Estimates for ideal, clean interfaces

tetragonal Ca₄Sb₂O(001) grown on SnSe(010) (Cmcm)
functional: ML-predicted r²SCAN+rVV10
interface separation energy: 0.6 J/m2